Estimates, from a fitted model

# ML-estimated fundamental band gap [electronvolts]; ML-estimated formation enthalpy [eV per atom]; ML-estimated static dielectric constant
Ba5Sr6Ta4O21: 4.42 -3.27 23
Li3B0.05N0.95: 2.20 -0.43 10
CaLa2ZrO6: 5.14 -3.71 27
Yb3CBr5: 1.72 -1.75 9
Cs2AgICl2: 3.74 -1.61 6.8
Zn0.95Cd0.05O: 3.07 -1.77 9
SrSi8O6N4 [P21/c]: 4.47 -2.16 8.0
AlTlS2: 2.74 -1.02 25
Cd2GdInSe5: 1.86 -1.06 14
CsCu0.5Be0.5PO4: 3.23 -2.43 5.9
Sr6Al2GeSe11: 2.49 -1.72 11
LiH4Na4SO6F3 [No. 14]: 6.83 -1.94 5.8
Ba1.49Pd0.51N [No. 224]: 0.85 -0.71 29
Ga0.99Si0.01Se [No. 186]: 2.19 -0.85 10
KCBr3: 3.83 -0.76 6.3
KCeSe0.04S1.96: 2.44 -2.17 11
Si0.05Ge0.95O2: 4.98 -2.00 7.8
Tb(CuBr)3: 2.04 -0.99 10
Cs2SnTeO6: 3.41 -1.75 10
Rb2AgBiBr4.65I1.35: 2.14 -1.14 13
Cd6PS5Br: 2.10 -0.70 12
Tl0.3Rb0.7Cl: 4.75 -1.86 10
ErNdSe3: 1.60 -2.12 19
Ir0.603Ni0.067S2: 1.20 -0.45 12
Al2Si0.97V0.03O5: 5.44 -3.33 7.2
Rb3LaP2S8: 3.45 -1.30 9
TeW5O16: 2.68 -2.02 34
Ag2.91K0.09AsO4: 1.80 -0.85 9
FeHg2SbS5: 1.36 -0.34 27
Al0.44Y0.56N: 3.33 -1.70 18
SbH4NF1.8Cl4.2: 3.75 -0.84 7.7
Ca2H3NO6: 4.41 -1.69 8